Estimates, from a fitted model

# ML-estimated bandgap [eV]; ML-estimated Young modulus [GPa]
ErAs0.8N5.2: 3.6 73
BBiO6S: 4.1 89
Ga0.05In0.95P: 1.4 86
Ag3TbTe3: 0.60 43.2
GdBaPO: 1.5 91
Ba2CaO6S: 5.2 144
O6TeV2: 1.5 112
HfO7Ta2: 3.9 241